Machine-learning estimates, not calculations

Within estimated HSE06, a nearest-neighbor pair of an indium atom occupying a boron site and a fluorine atom occupying a nitrogen site in h-BN is found to have a binding energy (attraction positive) for F_N(+2) + In_B(0) → F_N–In_B(+2) of 2.05 eV.
A complex of Ca in place of one Si atom and a H_i interstitial in beta-Si3N4 [P63/m] was studied in ML-HSE06, where its reaction energy gain for Ca_Si(-1) + H_i(+1) → Ca_Si–H_i(0) equals 1.81 eV.
The Ga_Ge-Cu_i complex in germanium was studied in surrogate HSE06, where its Fermi-level-dependent binding energy at mid-gap equals 0.41 eV.
Within surrogate HSE06, Lu on Hf's site next to interstitial vanadium (V, which isn't a vacancy) in monoclinic HfO2 [P21/c] is found to have an association energy for Lu_Hf⁻ + vanadium_i³⁺ → (Lu_Hf-vanadium_i)²⁺ (positive = bound) of 0.93 eV.
Within estimated HSE06, interstitial Li and the Na_i defect side by side in diamond cubic Si is found to have a defect-pair binding energy for Li_i(+1) + Na_i(+1) → Li_i–Na_i(+2) of -0.33 eV.
Within ML-predicted HSE06, Sc on O's site next to interstitial Cu in bixbyite Sc2O3 is found to have a binding energy (positive if they attract) (Fermi level at mid-gap) of 0.14 eV.
A complex of Mg substituting for In and a Te atom occupying an O site in bixbyite In2O3 was studied in ML-estimated HSE06, where its energy lowering upon pairing, Mg_In(-1) + Te_O(+2) → Mg_In–Te_O(+1) equals 1.74 eV.
Within ML-predicted HSE06, the C_i defect and Zr substituting for Zn on neighbouring sites in wurtzite ZnO is found to have a binding energy (positive if they attract) (Zr_Zn(+2) + C_i(+2) → Zr_Zn–C_i(+4)) of -1.81 eV.
Cu on Ga's site next to interstitial vanadium (V, which isn't a vacancy) in β-Ga2O3 [C2/m] was studied in ML-predicted DFT-HSE06, where its binding energy for (Cu_Ga–vanadium_i)[+1] formed from Cu_Ga[-1] + vanadium_i[+2] (energy released on pairing) equals 2.6 eV.
A complex of Mn replacing a Ga atom and substitutional Mn on the Ga sublattice in hexagonal GaN was studied in surrogate HSE06, where its binding energy (Fermi level at mid-gap) equals 0.56 eV.
A single O interstitial as a nearest neighbour of the H_i defect in zinc-blende InP was studied in ML-estimated HSE06, where its binding energy of the neutral pair equals 0.43 eV.
Within surrogate DFT-HSE06, a pair made of the Na interstitial and the vanadium interstitial in alpha-quartz SiO2 [P3221] is found to have a binding energy (Na_i^1+ + vanadium_i^0 → (Na_i-vanadium_i)^1+, > 0 is attractive) of 0.45 eV.